# A fitted model's guesses for known or invented materials (not first-principles results)

ML-HSE06 run on CaMgTiO4 (Pnma), (100) surface, from the bulk band edges finished: E_vac − E_VBM = 5.37 eV
ML-r2SCAN run on NiSrBa (#12) finished: E_f = 0.00 eV atom⁻¹
ML-HSEsol run on SnZn₂GeSb₄ (#82) finished: E_f = -0.06 eV atom⁻¹
ML-r2SCAN+U and HSE06 run on PbF₂ (#60) finished: high-frequency dielectric constant ε∞ = 3.17
ML-r2SCAN run on In₃B₅O₁₂(101) surface (#53) finished: E_surf = 1.15 J/m2
ML-r2SCAN+rVV10 run on YDy₂K₃Se₆ (#12), single Dy ↔ Y site swap, charge: 0 finished: swap energy ΔE_swap for two nearby atoms = -0.01 eV
ML-r2SCAN run on Ga₂Zn₅Ba₅ (#12) finished: E_f = -0.24 eV atom⁻¹
ML-r2SCAN+rVV10 run on MnSi₈Ge₃As₇S₁₃ (#1) finished: mh* = 3.3 m_e
ML-r2SCAN+rVV10 with HSE06 band edges run on Mg4Se3S (Pmn21), Se on S's site, in the growth that favours it most (remark: further charges may be stable) finished: defect formation energy with EF halfway between the VBM and CBM = -0.10 eV
an ML model of the study of adsorption in HSE06 (starting from r2SCAN's structures) run on GeS2 (Ibam), (101) surface finished: energy of adsorption of CO from the Heyd–Scuseria–Ernzerhof (HSE06) functional = -0.01 eV
ML-r2SCAN run on MgCoRh2N (Pnn2), neutral Rh vacancy, Rh-rich finished: defect formation energy = 0.90 eV
ML-r2SCAN run on ZnTi(CrO4)3 (R3c) (remark: without LO-TO splitting) finished: top zone-centre optical mode = 1079 cm⁻¹
ML-r2SCAN run on a-N₅₂Si₂₆Ta₁₀H₁₂ (density 2.541 g/cm³) (remark: a learned potential made the glass) finished: DC dielectric constant = 8.8
ML-r2SCAN+rVV10 run on CuPd(110)/TeO₂(100) (paratellurite structure) (remark: this method failed a lab check) finished: work of separation W_sep = 0.79 J/m2
ML-r2SCAN with HSE06's shift run on amorphous Zr74Se26 oxynitride with 44% N (remark: a learned potential made the glass; this method failed a lab check) finished: estimated Tauc-plot optical bandgap = 3.04 eV
ML-r2SCAN+rVV10 run on Pd(110)–1L arsenene interface finished: unrelaxed separation energy per unit area = 2.64 J/m2